Machine-learning estimates, not calculations

At the ML-predicted HSE06 hybrid DFT level, Mg_Ce–H_i in ceria (CeO2) (remark: shallow levels aren't counted) shows a (1-/1+) CTL below the CBM of 2.55 eV.
At the ML-estimated HSE06 hybrid DFT level, Re_Cd–N_i in zinc-blende CdTe (F-43m) (remark: shallow levels aren't counted) shows a (0/1+) CTL below the CBM of 1.26 eV.
At the ML-predicted HSE06 hybrid DFT level, B_W–Li_i in 2H-WSe2 (remark: shallow levels aren't counted) shows a (1-/0) CTL below the CBM of 1.18 eV.
At the ML-HSE06 hybrid DFT level, Be on Sc's site next to Y on Sc's site in cubic Sc2O3 (Ia-3) (remark: shallow levels aren't counted) shows a (0/1+) CTL below the CBM of 4.74 eV.